{"formula": "intermetallic La2PdPt", "sg": "P2_1/m, no. 11", "xc": "ML-r2SCAN", "shear modulus μ [GPa]": 20.7}
{"formula": "thallium hafnium sulfide (Tl2HfS3)", "sg": "P2_1/m, no. 11", "xc": "ML-r²SCAN+rVV10", "shear modulus μ [GPa]": 19.0}
{"formula": "intermetallic TaFeSn", "sg": "F-43m, no. 216", "xc": "ML-r2SCAN", "shear modulus μ [GPa]": 78}
{"formula": "Ca2Cu3Ag6", "sg": "P-62m", "xc": "ML-r2SCAN", "shear modulus μ [GPa]": 23.1}
{"formula": "MgZr4Ti4Ru2Rh", "sg": "P4/mmm, no. 123", "xc": "ML-r2SCAN", "shear modulus μ [GPa]": 58}
{"formula": "ordered ZrGe0.5Si1.5", "sg": "Pmma, no. 51", "xc": "ML-r2SCAN", "shear modulus μ [GPa]": 95}
{"formula": "gold niobium vanadium sulfide (Au2NbVS4)", "sg": "P-6m2, no. 187", "xc": "ML-r2SCAN", "shear modulus μ [GPa]": 47.6}
{"formula": "Ti4Os5Ge", "sg": "P4/mmm", "xc": "ML-r2SCAN", "shear modulus μ [GPa]": 139}
{"formula": "CeCu6Si2", "sg": "P4/mmm", "xc": "ML-r2SCAN", "shear modulus μ [GPa]": 59}
{"formula": "calcium germanide (CaGe2)", "sg": "P6_3/mmc, no. 194", "xc": "ML-PBEsol", "shear modulus μ [GPa]": 32.8}
{"formula": "Sr3SeS2", "sg": "P-3m1, no. 164", "xc": "ML-r²SCAN+rVV10", "shear modulus μ [GPa]": 34.3}
{"formula": "Zn3Ga2Cu6Si3Se14", "sg": "P-1, no. 2", "xc": "ML-r²SCAN+rVV10", "shear modulus μ [GPa]": 29.7}
{"formula": "CrMo2BO6", "sg": "Pnma, no. 62", "xc": "ML-r²SCAN+U", "shear modulus μ [GPa]": 93}
{"formula": "MnP5O15", "sg": "P-1, no. 2", "xc": "ML-r2SCAN", "shear modulus μ [GPa]": 25.0}
{"formula": "Sr9La2Si2Ir6Pt2", "sg": "Pmm2, no. 25", "xc": "ML-r2SCAN", "shear modulus μ [GPa]": 24.0}
{"formula": "titanium sulfide (Ti3S2)", "sg": "Aem2, no. 39", "xc": "ML-r2SCAN", "shear modulus μ [GPa]": 83}
{"formula": "sodium lutetium manganese hydride (NaLuMnH6)", "sg": "F-43m, no. 216", "xc": "ML-r2SCAN", "shear modulus μ [GPa]": 51}
{"formula": "U4BN3Cl4", "sg": "P-1, no. 2", "xc": "ML-r²SCAN+rVV10", "shear modulus μ [GPa]": 24.9}
{"formula": "CsLiSnWN4", "sg": "I-4, no. 82", "xc": "ML-r²SCAN+rVV10", "shear modulus μ [GPa]": 38.4}
{"formula": "barium palladium germanide (BaPd2Ge2)", "sg": "Cmcm, no. 63", "xc": "ML-r2SCAN", "shear modulus μ [GPa]": 24.8}
{"formula": "calcium silver nitride (CaAgN2)", "sg": "Pnma, no. 62", "xc": "ML-r2SCAN", "shear modulus μ [GPa]": 35.0}
{"formula": "intermetallic Ca3Pd8Au", "sg": "R3m, no. 160", "xc": "ML-r2SCAN", "shear modulus μ [GPa]": 40.1}
{"formula": "AlZn7Cu3Sn3Ir", "sg": "Pnma, no. 62", "xc": "ML-r2SCAN", "shear modulus μ [GPa]": 43.3}
{"formula": "lutetium gallium sulfide (Lu3Ga5S12)", "sg": "Ia-3d, no. 230", "xc": "ML-r2SCAN", "shear modulus μ [GPa]": 39.7}